- MgBi2Sr3O9 (P6_3/mmc), (11-22) surface: ML-r2SCAN+rVV10 surface energy 1.20 J/m2
- TiBaSb2 (I4/mmm), (001) surface: ML-r2SCAN+rVV10 surface energy 0.64 J/m2
- BiLu2O2 (Amm2), (015) surface: ML-r²SCAN surface energy 0.90 J/m2
- BiSn2Ga (R3m), (11-26) surface: ML-r2SCAN+rVV10 surface energy 0.62 J/m2
- praseodymium scandium oxide (Pnma), (001) surface: ML-r²SCAN surface energy 1.44 J/m2
- MgTbGe (I4/mmm), (001) surface: ML-r²SCAN surface energy 0.90 J/m2
- Cd4Rb3CsF12 (Im-3), (111) surface: ML-r2SCAN+rVV10 surface energy 0.65 J/m2
- Bi2In2ZnSb5 (P-1), (010) surface: ML-r2SCAN+rVV10 surface energy 0.45 J/m2
- ZnCa2P (Amm2), (010) surface: ML-r²SCAN surface energy 0.71 J/m2
- VPu2Na3Se6 (C2/m), (001) surface: ML-r²SCAN surface energy 0.47 J/m2
- LiCu2O4 (Imma), (011) surface: ML-r²SCAN surface energy 0.68 J/m2
- Ni4MnMg (F-43m), (111) surface: ML-r²SCAN surface energy 1.96 J/m2
- Zr2Te3 (R-3), (0001) surface: ML-r²SCAN surface energy 0.57 J/m2
- Ir3BaNaGe3 (R-3), (11-20) surface: ML-r²SCAN surface energy 1.04 J/m2
- Eu2Al2S5 (C2/m), (20-1) surface: ML-r²SCAN surface energy 0.42 J/m2
- PbAl7Ga7ZnSb16 (C2), (221) surface: ML-r²SCAN surface energy 0.56 J/m2
- ScZrRe3Os (P-6m2), (21-30) surface: ML-r²SCAN surface energy 2.83 J/m2
- NiCoMn2 (P4/mmm), (001) surface: ML-r²SCAN surface energy 2.24 J/m2
- TiTa (Cmmm), (110) surface: ML-r²SCAN surface energy 2.35 J/m2
- Sr2NdSbO6 (P21/c), (10-3) surface: ML-r²SCAN surface energy 1.20 J/m2
- Sc6Cu2O (P21/c), (010) surface: ML-r2SCAN+rVV10 surface energy 1.73 J/m2
- YLiO2 (R-3m), (10-17) surface: ML-r²SCAN surface energy 0.74 J/m2
- Mg4Co7Ge (P-3m1), (0001) surface: ML-r²SCAN surface energy 1.42 J/m2
- Co2La4O (I4/mmm), (100) surface: ML-r²SCAN surface energy 0.71 J/m2
- Ru3WTa6 (P2_1/m), (110) surface: ML-r²SCAN surface energy 2.94 J/m2
- Pd7Fe2ScY7 (Pbam), (041) surface: ML-RPBE surface energy 0.99 J/m2
- FeGa8 (I4/mmm), (001) surface: ML-r²SCAN surface energy 0.59 J/m2
- Cs2P3 (Fddd), (111) surface: ML-r²SCAN surface energy 0.14 J/m2
- beryllium peroxide (Pa-3), (201) surface: ML-r²SCAN surface energy 0.85 J/m2
- Na2Sc2O7 (P-1), (010) surface: ML-r2SCAN+U surface energy 0.61 J/m2
- AlGa2AsTe3 (Cm), (031) surface: ML-r²SCAN surface energy 0.43 J/m2
- Rh3CsO6 (C2/m), (001) surface: ML-r²SCAN surface energy 0.29 J/m2